Task: estimate the ML-r²SCAN result for SrIr4In2Sn4 (P2_1, #4).
Answer: cohesive energy 4.8 eV/atom

Q: What does ML-r²SCAN give for Ca2Ir3In5 (Cmc21)?
A: The cohesive energy is 4.2 eV/atom.

Task: estimate the ML-r²SCAN+rVV10 result for Bi3As2Te2 (C2/m).
Answer: cohesive energy 2.7 eV/atom

Q: What does ML-r²SCAN give for CrNi2Ag (I-4m2)?
A: The cohesive energy is 3.7 eV/atom.

Task: estimate the ML-r²SCAN+rVV10 result for C18H14OS2 (P-1, #2).
Answer: cohesive energy 5.2 eV/atom

Q: What does ML-r²SCAN give for Ca3SbSi2 (Pnma, #62)?
A: The cohesive energy is 3.7 eV/atom.

Q: What does ML-r²SCAN give for AgHg2InS4 (I-4)?
A: The cohesive energy is 2.6 eV/atom.

Q: What does ML-r²SCAN give for Ca6TaO8 (Fm-3m)?
A: The cohesive energy is 6.0 eV/atom.

Task: estimate the ML-r²SCAN result for CaV2As12Ir2 (Cmmm, #65).
Answer: cohesive energy 3.9 eV/atom

Q: What does ML-r²SCAN give for Mg3AsN (P6_3/mmc, #194)?
A: The cohesive energy is 3.4 eV/atom.

Q: What does ML-r²SCAN+rVV10 give for ordered CdSn0.5Si0.5N2 (Pc, #7)?
A: The cohesive energy is 4.2 eV/atom.

Task: estimate the ML-r²SCAN result for Rh15O8 (R-3m, #166).
Answer: cohesive energy 5.0 eV/atom

Q: What does ML-r²SCAN give for CeCu6O8Cl (Cm, #8)?
A: The cohesive energy is 4.4 eV/atom.

Task: estimate the ML-r²SCAN+rVV10 result for Sn2GeO6 (Pnnm).
Answer: cohesive energy 5.0 eV/atom

Q: What does ML-r²SCAN give for Zn6In (R-3m, #166)?
A: The cohesive energy is 1.7 eV/atom.

Task: estimate the ML-r²SCAN result for NaCuNiAg6W3 (P21/m).
Answer: cohesive energy 4.1 eV/atom

Q: What does ML-r²SCAN give for O4CuZn2Pd (R-3m)?
A: The cohesive energy is 3.9 eV/atom.

Task: estimate the ML-r²SCAN result for Li2Mo3O10 (C2/m, #12).
Answer: cohesive energy 5.4 eV/atom

Q: What does ML-r²SCAN+rVV10 give for Hg2ZnTeSe2 (Cmc2_1, #36)?
A: The cohesive energy is 2.2 eV/atom.

Q: What does ML-r²SCAN+rVV10 give for titanium ditelluride (Pm, #6)?
A: The cohesive energy is 4.1 eV/atom.

Task: estimate the ML-r²SCAN result for La2RhZn2 (C2/m, #12).
Answer: cohesive energy 3.8 eV/atom

Task: estimate the ML-r²SCAN result for Hf4B3 (Pc, #7).
Answer: cohesive energy 7.0 eV/atom

Task: estimate the ML-r²SCAN result for Zr2Re3Zn (P-31m, #162).
Answer: cohesive energy 6.3 eV/atom

Q: What does ML-r²SCAN give for Y30Mn3Co2Ir25 (Immm, #71)?
A: The cohesive energy is 6.2 eV/atom.